Estimates for ideal, clean interfaces

{"formula": "Aem2 Ta3S2(010) on R-3c LaAlO3(11-20)", "xc": "ML-r2SCAN+rVV10", "remark": "this method failed a lab check: work of separation", "work of separation per unit area [J m-2]": 1.26}
{"formula": "Pnma IrSi(011) on Im-3m Nb(110)", "xc": "ML-r2SCAN+rVV10", "work of separation per unit area [J m-2]": 4.29}
{"formula": "cubic TlBr(110)/tetragonal Na₂HgO₂(001) stack", "xc": "ML-r2SCAN+rVV10", "work of separation per unit area [J m-2]": 0.34}
{"formula": "δ-Ni₂Si(100)/tetragonal Sr₃Ti₂O₇(001) stack", "xc": "ML-r2SCAN+rVV10", "remark": "this method failed a lab check: work of separation", "work of separation per unit area [J m-2]": 1.24}
{"formula": "cubic YIr₂(110)/cubic MgSe(100) stack", "xc": "ML-r2SCAN+rVV10", "remark": "this method failed a lab check: work of separation", "work of separation per unit area [J m-2]": 1.79}
{"formula": "β-Mo₂N(001)/tetragonal TiGa₃(001) stack", "xc": "ML-r2SCAN+rVV10", "work of separation per unit area [J m-2]": 3.38}
{"formula": "orthorhombic Ag₃Sn(100)/cubic PdCu₃(111) stack", "xc": "ML-r2SCAN+rVV10", "work of separation per unit area [J m-2]": 2.45}
{"formula": "CuZn(110) on BN(110) (zinc blende structure)", "xc": "ML-r2SCAN+rVV10", "remark": "this method failed its lab check", "interface separation energy [J m-2]": 1.07}
{"formula": "tetragonal Hf₂Si(001)/body-centered tetragonal In(110) stack", "xc": "ML-r2SCAN+rVV10", "work of separation per unit area [J m-2]": 2.72}
{"formula": "film of Ce(001) on NaTaO₃(120)", "xc": "ML-r2SCAN+rVV10", "remark": "this method failed a lab check: a work of adhesion's change between two substrates", "interface separation energy [J m-2]": 1.57}
{"formula": "rock-salt NdTe(100)/rhombohedral Ti₈C₅(01-12) stack", "xc": "ML-r2SCAN+rVV10", "work of separation per unit area [J m-2]": 1.56}
{"formula": "monoclinic Ni₃Sn₄(100)/hexagonal WC(10-11) stack", "xc": "ML-r2SCAN+rVV10", "work of separation per unit area [J m-2]": 3.53}
{"formula": "trigonal SrZn₂As₂(0001)/tetragonal BaMoO₄(101) stack", "xc": "ML-r2SCAN+rVV10", "work of separation per unit area [J m-2]": 0.6}
{"formula": "rutile RuO₂(100)/rhombohedral NaRhO₂(10-14) stack", "xc": "ML-r2SCAN+rVV10", "remark": "this method failed a lab check: work of separation", "work of separation per unit area [J m-2]": 1.44}
{"formula": "Re(0001) on ScPO4(100) (zircon structure)", "xc": "ML-r2SCAN+rVV10", "remark": "this method failed a lab check: a work of adhesion's change between two substrates", "interface separation energy [J m-2]": 0.81}
{"formula": "Ga(010) on YSi(111) (CrB structure)", "xc": "ML-r2SCAN+rVV10", "remark": "this method has passed no lab check, and failed one on pairs that react", "interface separation energy [J m-2]": 1.76}